Task: estimate the ML-r2SCAN+rVV10 result for tetragonal AgAlSe₂ (101)/tetragonal AlGaAs₂ (100) [zincblende (110)], lattice match 2 (remark: this method failed a lab check).
Answer: ideal work of separation 0.72 J m⁻²

Task: estimate the ML-r2SCAN+rVV10 result for InGe5Sb3Se8 in Cm.
Answer: Drude plasma frequency 0.90 eV

Q: What does ML-r²SCAN give for AlP (110) covered by MoNi₃?
A: The specific interfacial energy is 0.84 J m⁻².

Task: estimate the ML-r2SCAN on a learned potential's paths result for Cᵢ migration in Gd₂B₃C₂ in Cmmm (path: the easiest).
Answer: migration barrier 0.81 eV

Q: What does ML-r²SCAN give for the (1 0 0) facet of TmTiSi in P4/nmm?
A: The energy of adsorption of NH₃ (r²SCAN meta-GGA) is -1.38 eV.

Q: What does ML-r2SCAN+D4 give for AlCTe in R-3m?
A: The isotopically pure average lattice thermal conductivity at 300 K (r2SCAN, BTE) is 52 W m-1 K-1.

Q: What does ML-r2SCAN+rVV10 give for ZnTaTiSe₃S in Imm2?
A: The ΔHf is -1.07 eV per atom.

Task: estimate the ML-r²SCAN result for Ti₃AsN in Cmcm.
Answer: G-modulus 104 GPa

Task: estimate the ML-r²SCAN result for LaFeGe₂ in P-1.
Answer: Drude plasma frequency 1.83 eV

Q: What does ML-r2SCAN with HSE06 band edges give for the Mn vacancy (VMn) in Mn₂AlCuMo₂O₁₂ in P1 (remark: further charges may be stable)?
A: The (1+/0) charge transition level above the VBM is 0.65 eV.

Q: What does ML-r²SCAN give for Mg and Zn on each other's sites in Ba2Mg12Zn7 in P-4 (charge: 0)?
A: The formation energy of a pair of neighbouring anti-site defects is 0.15 eV.

Task: estimate the ML-r²SCAN result for Y12TiNb2Ge15 in C222.
Answer: B0 90 GPa

Task: estimate the ML-r²SCAN result for the (210) surface of Ho2Ir3Si9 in P4212.
Answer: work function 4.33 eV

Q: What does ML-r2SCAN and r2SCAN+rVV10 give for NaHoSe₂ in R-3m?
A: The ε_inf is 5.47.

Q: What does ML-r2SCAN+rVV10 with HSE06 band edges give for a native Zn interstitial (Znᵢ) in ZnRh₂Se₄ in Fd-3m (in the growth regime where the defect forms most readily) (remark: further charges may be stable)?
A: The formation energy ΔEf with the Fermi level at the center of the bandgap is 2.16 eV.

Q: What does ML-r2SCAN+rVV10 give for RbBrCl3 in P1?
A: The hole effective mass mp* is 3.6 m0.

Task: estimate the ML-r²SCAN result for Ca₂Ge₅N₈ in Cc.
Answer: isotopically pure average lattice thermal conductivity at 300 K (r2SCAN, BTE) 4.0 W m-1 K-1

Q: What does ML-r2SCAN+rVV10 give for amorphous Ge82Bi18 oxide (remark: a learned potential made the glass)?
A: The Young's modulus of elasticity is 44.1 GPa.

Q: What does ML-r²SCAN give for Ag3GaSiO5 in Cc?
A: The G-modulus is 20.0 GPa.

Q: What does ML-r2SCAN+rVV10 give for 1L-SnSe₂ supported on HfN (100)?
A: The unrelaxed work of separation W_sep is 2.98 J m⁻².

Task: estimate the ML-r²SCAN result for the (2 1 0) facet of TiScSi in Pnma.
Answer: energy of adsorption of NH₃ (r²SCAN meta-GGA) -1.37 eV

Q: What does ML-r²SCAN give for GaTaO₄ in I4/mcm?
A: The static dielectric constant is 37.7.

Task: estimate the ML-r2SCAN+rVV10 result for NpTa₁₁Pd₃Se₃S₁₈ in P-1.
Answer: estimated VBM–CBM gap 0.00 eV

Task: estimate the ML-r²SCAN result for a neutral Pd vacancy in Pd3Al7 in Im-3m (Pd-rich).
Answer: energy of formation 2.85 eV

Task: estimate the ML-r2SCAN+rVV10, averaged at 300 K result for BAsO3Se in P1.
Answer: average hole effective mass 1.60 m0

Q: What does ML-r²SCAN give for the (1 0 0) facet of Nb₄Zn₂Ga₃Cu₃Ir₄ in F-43m?
A: The work function is 4.29 eV.

Q: What does ML-r2SCAN with HSE06's shift give for amorphous Hf73Al27 oxynitride with 19% N (remark: a learned potential made the glass; this method failed a lab check)?
A: The estimated Tauc gap is 4.14 eV.

Task: estimate the ML-RPBE result for the (1 1 1) facet of CuZrVS₄ in Pmma.
Answer: OH adsorption energy (RPBE) -0.56 eV

Q: What does ML-r²SCAN give for Co₅Zn₂GaB₂ in P4/mbm?
A: The ΔHf is -0.12 eV per atom.

Task: estimate the ML-r²SCAN result for the (1 3 1) facet of Hf₆C₂O in C2/m.
Answer: surface formation energy 1.95 J m⁻²

Q: What does ML-r²SCAN give for BaTl₄P₂Au₂O₉ in I4₁/amd?
A: The isotopically pure average lattice thermal conductivity at 300 K (r2SCAN, BTE) is 0.53 W m-1 K-1.

Task: estimate the ML-r²SCAN result for an isolated Sr solute atom in Ca in P6₃/mmc.
Answer: solution energy relative to the elemental solute 0.40 eV